Estimates, from a fitted model

Columns: ML-estimated θ_D [K]; ML-estimated formation enthalpy [eV/atom]
Cu2FeP3Se12Sr: 200, -0.47
CePd2B2: 290, -0.60
Mg4As6Pt7 (Im-3m): 220, -0.59
TbBiTe: 190, -1.2
Ba2C: 130, -0.02
Pt2Ga2Ce: 190, -1.0
Pt2Pr2O7: 410, -2.2
Zr2Al0.03Sn0.97C: 410, -0.9
K5P4Cu3HO16: 350, -2.2
CeC3: 360, -0.19
NH4ZnBV2O8: 430, -1.7
Sr6CoGe6RhO21: 380, -2.4
SnAg2SrS4: 200, -0.9
Ni4CuAl: 430, -0.29
Re0.03Mo0.97 (Im-3m): 450, -0.02
TlGdBaTe3: 150, -1.4
TiPtLa: 190, -0.8
Pr2HgTe4Pb3S3: 170, -0.9
In5Pd6Sm3 (Pmmn): 210, -0.8
Bi2Cu2LaSe2O4: 230, -1.5
Zr12Tb2Sb7: 270, -0.9
Al7ScZr3Ca2: 440, -0.49
InIr2: 240, -0.06
Mn3SmP: 350, -0.69
CrSiRh3 (R-3): 350, -0.52
NiCaCrO4: 490, -2.3
Ti10ScTe18: 210, -0.9
Rh0.9936Co0.0864Ge: 340, -0.54
NaEuFe4As4: 260, -0.49
La3Co4Sn11.3In1.7: 260, -0.43
ZnFe2Cu6Ru8O25: 470, -1.1
LuCo2Si2: 420, -0.74